Estimates for ideal, clean interfaces

estimated r²SCAN+rVV10 gives Pm-3m MgAg(100) on Pnma ZrGe(010) a work of separation of 1.89 J/m².
estimated r²SCAN+rVV10 gives R-3m B(01-12) on Pnma PbBr2(100) a work of separation of 1.52 J/m².
estimated r²SCAN+rVV10 gives ZnSnF₆(01-12) covered by XeF₂(101) a work of separation of 0.28 J/m².
estimated r²SCAN+rVV10 predicts that NdSe₂(100) covered by ScSb(100) (remark: this method failed a lab check: work of separation) has a work of separation of 1.18 J/m².
estimated r²SCAN+rVV10 predicts that Ti₂O(01-11) covered by Ir₄Si₅(001) has a work of separation of 3.48 J/m².
estimated r²SCAN+rVV10 gives TiSi₂(010) [Cmcm] covered by CrB₄(101) a work of separation of 3.33 J/m².
estimated r²SCAN+rVV10 gives Pt(110) covered by Ag₂F(10-10) a work of separation of 2.09 J/m².
estimated r²SCAN+rVV10 gives CoO(100) covered by NdMg₂(110) (remark: this method failed a lab check: work of separation) a work of separation of 1.66 J/m².
estimated r²SCAN+rVV10 gives α-W(111) covered by MgPd(100) a work of separation of 4.04 J/m².
estimated r²SCAN+rVV10 gives P63/mmc Os(0001) on Cmcm Zr3AlN(010) a work of separation of 4.97 J/m².
estimated r²SCAN+rVV10 gives R32 Ni3Se2(01-12) on R-3m TlBiS2(10-14) (remark: this method failed a lab check: work of separation) a work of separation of 0.37 J/m².
estimated r²SCAN+rVV10 gives SrZn₂P₂(10-11) covered by Y₂C₃(100) (remark: this method failed a lab check: work of separation) a work of separation of 1.36 J/m².
estimated r²SCAN+rVV10 gives Fm-3m Pb(100) on I4/mmm Na4OI2(001) (remark: this method failed a lab check: work of separation) a work of separation of 0.26 J/m².
estimated r²SCAN+rVV10 predicts that ZrCoBi(110) covered by Nb₃Te₄(10-10) (remark: this method failed a lab check: work of separation) has a work of separation of 1.41 J/m².
estimated r²SCAN+rVV10 gives cubic CuI(110) covered by SrCl₂(111) a work of separation of 0.23 J/m².
estimated r²SCAN+rVV10 gives W₅Si₃(110) covered by Fe(100) a work of separation of 4.53 J/m².